According to an ML model of a dielectric-dependent hybrid + SOC, the β-Al<sub>x</sub>In<sub>1−x</sub>GaO<sub>3</sub> (x = 0.5)/β-Al<sub>1.5</sub>In<sub>0.25</sub>Ga<sub>0.25</sub>O<sub>3</sub> heterojunction grown on β-Ga<sub>2</sub>O<sub>3</sub>(010) (remark: this method failed a lab check) has a valence band offset E<sub>v</sub>(β-Al<sub>0.5</sub>In<sub>0.5</sub>GaO<sub>3</sub>) − E<sub>v</sub>(β-Al<sub>1.5</sub>In<sub>0.25</sub>Ga<sub>0.25</sub>O<sub>3</sub>) of 0.40 eV. At the ML model of a dielectric-dependent hybrid + SOC level, the PbZr<sub>x</sub>Ti<sub>1−x</sub>O<sub>3</sub> (x = 0.5)/barium stannate heterojunction grown on NdScO<sub>3</sub>(001) (remark: this method failed a lab check) shows a valence band offset E<sub>v</sub>(PbZr<sub>0.5</sub>Ti<sub>0.5</sub>O<sub>3</sub>) − E<sub>v</sub>(BaSnO<sub>3</sub>) of 1.54 eV. At the ML model of a dielectric-dependent hybrid + SOC level, the K<sub>0.5</sub>Ag<sub>0.5</sub>Ta<sub>0.5</sub>Nb<sub>0.5</sub>O<sub>3</sub>/K<sub>x</sub>Na<sub>1−x</sub>SbO<sub>3</sub> (x = 0.5) heterojunction grown on CaZrO<sub>3</sub>(001) (remark: this method failed a lab check) shows a valence band offset E<sub>v</sub>(K<sub>0.5</sub>Ag<sub>0.5</sub>Ta<sub>0.5</sub>Nb<sub>0.5</sub>O<sub>3</sub>) − E<sub>v</sub>(K<sub>0.5</sub>Na<sub>0.5</sub>SbO<sub>3</sub>) of 0.73 eV. According to an ML model of a dielectric-dependent hybrid + SOC, the PbHf<sub>x</sub>Sn<sub>1−x</sub>O<sub>3</sub> (x = 0.75)/SrHf<sub>x</sub>Sn<sub>1−x</sub>O<sub>3</sub> (x = 0.25) heterojunction grown on SrTiO<sub>3</sub>(001) (remark: this method failed a lab check) has a valence band offset E<sub>v</sub>(PbHf<sub>0.75</sub>Sn<sub>0.25</sub>O<sub>3</sub>) − E<sub>v</sub>(SrHf<sub>0.25</sub>Sn<sub>0.75</sub>O<sub>3</sub>) of 1.44 eV. At the ML model of a dielectric-dependent hybrid + SOC level, YInO3/PbZr0.25Ti0.75O3 on KNbO3(001) (remark: this method failed a lab check) shows a valence band offset E<sub>v</sub>(YInO<sub>3</sub>) − E<sub>v</sub>(PbZr<sub>0.25</sub>Ti<sub>0.75</sub>O<sub>3</sub>) of -0.87 eV. At the ML model of a dielectric-dependent hybrid + SOC level, the SrTi<sub>x</sub>Ge<sub>1−x</sub>O<sub>3</sub> (x = 0.75)/silver niobate heterojunction grown on AgTaO<sub>3</sub>(001) (remark: this method failed a lab check) shows a valence band offset E<sub>v</sub>(SrTi<sub>0.75</sub>Ge<sub>0.25</sub>O<sub>3</sub>) − E<sub>v</sub>(AgNbO<sub>3</sub>) of -0.66 eV. At the ML model of a dielectric-dependent hybrid + SOC level, the KTa<sub>x</sub>Nb<sub>1−x</sub>O<sub>3</sub> (x = 0.25)/Ba<sub>0.5</sub>Sr<sub>0.5</sub>Zr<sub>0.25</sub>Sn<sub>0.75</sub>O<sub>3</sub> heterojunction grown on KTa<sub>0.5</sub>Nb<sub>0.5</sub>O<sub>3</sub>(001) (remark: this method failed a lab check) shows a valence band offset E<sub>v</sub>(KTa<sub>0.25</sub>Nb<sub>0.75</sub>O<sub>3</sub>) − E<sub>v</sub>(Ba<sub>0.5</sub>Sr<sub>0.5</sub>Zr<sub>0.25</sub>Sn<sub>0.75</sub>O<sub>3</sub>) of 0.52 eV. According to an ML model of a dielectric-dependent hybrid + SOC, the potassium tantalate/lanthanum indate heterojunction grown on SrSnO<sub>3</sub>(001) (remark: this method failed a lab check) has a valence band offset E<sub>v</sub>(KTaO<sub>3</sub>) − E<sub>v</sub>(LaInO<sub>3</sub>) of -0.13 eV. At the ML model of a dielectric-dependent hybrid + SOC level, CaSnO3/LaAl0.5Y0.5O3 on PrScO3(001) (remark: this method failed a lab check) shows a valence band offset E<sub>v</sub>(CaSnO<sub>3</sub>) − E<sub>v</sub>(LaAl<sub>0.5</sub>Y<sub>0.5</sub>O<sub>3</sub>) of -0.72 eV. At the ML model of a dielectric-dependent hybrid + SOC level, the calcium stannate/Ba<sub>0.5</sub>Pb<sub>0.5</sub>Hf<sub>0.25</sub>Ti<sub>0.75</sub>O<sub>3</sub> heterojunction grown on NdScO<sub>3</sub>(001) (remark: this method failed a lab check) shows a valence band offset E<sub>v</sub>(CaSnO<sub>3</sub>) − E<sub>v</sub>(Ba<sub>0.5</sub>Pb<sub>0.5</sub>Hf<sub>0.25</sub>Ti<sub>0.75</sub>O<sub>3</sub>) of -1.45 eV. At the ML model of a dielectric-dependent hybrid + SOC level, the potassium niobate/K<sub>x</sub>Ag<sub>1−x</sub>SbO<sub>3</sub> (x = 0.5) heterojunction grown on K<sub>0.5</sub>Ag<sub>0.5</sub>SbO<sub>3</sub>(001) (remark: this method failed a lab check) shows a valence band offset E<sub>v</sub>(KNbO<sub>3</sub>) − E<sub>v</sub>(K<sub>0.5</sub>Ag<sub>0.5</sub>SbO<sub>3</sub>) of -0.45 eV. According to an ML model of a dielectric-dependent hybrid + SOC, the Ba<sub>x</sub>Pb<sub>1−x</sub>HfO<sub>3</sub> (x = 0.5)/Sr<sub>x</sub>Pb<sub>1−x</sub>SnO<sub>3</sub> (x = 0.5) heterojunction grown on BaZrO<sub>3</sub>(001) (remark: this method failed a lab check) has a valence band offset E<sub>v</sub>(Ba<sub>0.5</sub>Pb<sub>0.5</sub>HfO<sub>3</sub>) − E<sub>v</sub>(Sr<sub>0.5</sub>Pb<sub>0.5</sub>SnO<sub>3</sub>) of 0.10 eV. At the ML model of a dielectric-dependent hybrid + SOC level, β-Al0.5In0.25Ga1.25O3/β-AlGaO3 on β-Al0.5Ga1.5O3(−201) (remark: this method failed a lab check) shows a valence band offset E<sub>v</sub>(β-Al<sub>0.5</sub>In<sub>0.25</sub>Ga<sub>1.25</sub>O<sub>3</sub>) − E<sub>v</sub>(β-AlGaO<sub>3</sub>) of 0.39 eV. According to an ML model of a dielectric-dependent hybrid + SOC, KTaO3/PbZrO3 on LaScO3(001) (remark: this method failed a lab check) has a valence band offset E<sub>v</sub>(KTaO<sub>3</sub>) − E<sub>v</sub>(PbZrO<sub>3</sub>) of -0.84 eV. At the ML model of a dielectric-dependent hybrid + SOC level, the calcium stannate/LaGa<sub>x</sub>Sc<sub>1−x</sub>O<sub>3</sub> (x = 0.25) heterojunction grown on GdScO<sub>3</sub>(001) (remark: this method failed a lab check) shows a valence band offset E<sub>v</sub>(CaSnO<sub>3</sub>) − E<sub>v</sub>(LaGa<sub>0.25</sub>Sc<sub>0.75</sub>O<sub>3</sub>) of -0.85 eV. According to an ML model of a dielectric-dependent hybrid + SOC, the β-Al<sub>1.25</sub>In<sub>0.5</sub>Ga<sub>0.25</sub>O<sub>3</sub>/β-Al<sub>0.5</sub>In<sub>0.25</sub>Ga<sub>1.25</sub>O<sub>3</sub> heterojunction grown on β-Al<sub>0.5</sub>Ga<sub>1.5</sub>O<sub>3</sub>(010) (remark: this method failed a lab check) has a valence band offset E<sub>v</sub>(β-Al<sub>1.25</sub>In<sub>0.5</sub>Ga<sub>0.25</sub>O<sub>3</sub>) − E<sub>v</sub>(β-Al<sub>0.5</sub>In<sub>0.25</sub>Ga<sub>1.25</sub>O<sub>3</sub>) of -0.22 eV. According to an ML model of a dielectric-dependent hybrid + SOC, the YAl<sub>x</sub>Sc<sub>1−x</sub>O<sub>3</sub> (x = 0.5)/LaGa<sub>x</sub>Sc<sub>1−x</sub>O<sub>3</sub> (x = 0.5) heterojunction grown on SrTiO<sub>3</sub>(001) (remark: this method failed a lab check) has a valence band offset E<sub>v</sub>(YAl<sub>0.5</sub>Sc<sub>0.5</sub>O<sub>3</sub>) − E<sub>v</sub>(LaGa<sub>0.5</sub>Sc<sub>0.5</sub>O<sub>3</sub>) of -0.08 eV. According to an ML model of a dielectric-dependent hybrid + SOC, the β-AlIn<sub>x</sub>Ga<sub>1−x</sub>O<sub>3</sub> (x = 0.5)/β-(In<sub>x</sub>Ga<sub>1−x</sub>)<sub>2</sub>O<sub>3</sub> (x = 0.125) heterojunction grown on β-Al<sub>0.75</sub>Ga<sub>1.25</sub>O<sub>3</sub>(001) (remark: this method failed a lab check) has a valence band offset E<sub>v</sub>(β-AlIn<sub>0.5</sub>Ga<sub>0.5</sub>O<sub>3</sub>) − E<sub>v</sub>(β-In<sub>0.25</sub>Ga<sub>1.75</sub>O<sub>3</sub>) of 0.04 eV. At the ML model of a dielectric-dependent hybrid + SOC level, the β-Al<sub>0.5</sub>In<sub>0.25</sub>Ga<sub>1.25</sub>O<sub>3</sub>/β-(Al<sub>x</sub>In<sub>1−x</sub>)<sub>2</sub>O<sub>3</sub> (x = 0.75) heterojunction grown on β-Al<sub>0.75</sub>Ga<sub>1.25</sub>O<sub>3</sub>(−201) (remark: this method failed a lab check) shows a valence band offset E<sub>v</sub>(β-Al<sub>0.5</sub>In<sub>0.25</sub>Ga<sub>1.25</sub>O<sub>3</sub>) − E<sub>v</sub>(β-Al<sub>1.5</sub>In<sub>0.5</sub>O<sub>3</sub>) of 0.19 eV. At the ML model of a dielectric-dependent hybrid + SOC level, the strontium zirconate/Ba<sub>0.5</sub>Sr<sub>0.5</sub>Hf<sub>0.75</sub>Ti<sub>0.25</sub>O<sub>3</sub> heterojunction grown on SrTiO<sub>3</sub>(001) (remark: this method failed a lab check) shows a valence band offset E<sub>v</sub>(SrZrO<sub>3</sub>) − E<sub>v</sub>(Ba<sub>0.5</sub>Sr<sub>0.5</sub>Hf<sub>0.75</sub>Ti<sub>0.25</sub>O<sub>3</sub>) of -0.16 eV. According to an ML model of a dielectric-dependent hybrid + SOC, the LaAl<sub>x</sub>Sc<sub>1−x</sub>O<sub>3</sub> (x = 0.5)/KTa<sub>x</sub>Nb<sub>1−x</sub>O<sub>3</sub> (x = 0.25) heterojunction grown on AgNbO<sub>3</sub>(001) (remark: this method failed a lab check) has a valence band offset E<sub>v</sub>(LaAl<sub>0.5</sub>Sc<sub>0.5</sub>O<sub>3</sub>) − E<sub>v</sub>(KTa<sub>0.25</sub>Nb<sub>0.75</sub>O<sub>3</sub>) of -0.01 eV. At the ML model of a dielectric-dependent hybrid + SOC level, Ba0.5Pb0.5Hf0.75Ti0.25O3/SrHfO3 on NdScO3(001) (remark: this method failed a lab check) shows a valence band offset E<sub>v</sub>(Ba<sub>0.5</sub>Pb<sub>0.5</sub>Hf<sub>0.75</sub>Ti<sub>0.25</sub>O<sub>3</sub>) − E<sub>v</sub>(SrHfO<sub>3</sub>) of 1.04 eV. At the ML model of a dielectric-dependent hybrid + SOC level, Ba0.5Pb0.5TiO3/CaSnO3 on CaTiO3(001) (remark: this method failed a lab check) shows a valence band offset E<sub>v</sub>(Ba<sub>0.5</sub>Pb<sub>0.5</sub>TiO<sub>3</sub>) − E<sub>v</sub>(CaSnO<sub>3</sub>) of 2.01 eV. At the ML model of a dielectric-dependent hybrid + SOC level, the strontium stannate/sodium antimonate heterojunction grown on PrScO<sub>3</sub>(001) (remark: this method failed a lab check) shows a valence band offset E<sub>v</sub>(SrSnO<sub>3</sub>) − E<sub>v</sub>(NaSbO<sub>3</sub>) of -0.10 eV.